an ML model of the study of a defect (r2SCAN, against HSE06's band edges) gives interstitial S (Sᵢ) in Al₂GeO₄ (Ama2) (remark: further charges may be stable) a defect formation energy E_f (E_F at midgap, most favorable chemical potentials) of 3.0 eV.
ML-r2SCAN with HSE06 band edges gives a missing O atom (v_O) in CuLuO₂ (P6₃/mmc) (in the growth that favours it most) (remark: further charges may be stable) a ΔH_f (E_F = E_VBM + E_g/2) of 4.1 eV.
ML-r2SCAN with HSE06 band edges gives Mg on Li's site in Li4UO5 (I4/m) (in the growth that favours it most) (remark: further charges may be stable) a ΔH_f (E_F = E_VBM + E_g/2) of -0.5 eV.
an ML model of the study of a defect (r2SCAN, against HSE06's band edges) predicts that substitutional Ga on the Si site (Ga_Si) in BeAl₃SiAs₅ (P2) (remark: further charges may be stable) has a defect formation energy E_f (E_F at midgap, most favorable chemical potentials) of -0.3 eV.